# Estimates from a network trained on simulations for real and hypothetical materials (not simulated directly)

According to an ML model of the study of adsorption in HSE06+D4 (starting from r2SCAN's structures), the (110) face of Rh3Ta (Fm-3m) has a H adsorption energy (HSE06+D4) of -0.95 eV. According to ML-RPBE, the (001) face of Ge2HgSnTe4 (I-42m) has a RPBE-calculated hydrogen adsorption energy ΔE_H* of 0.78 eV.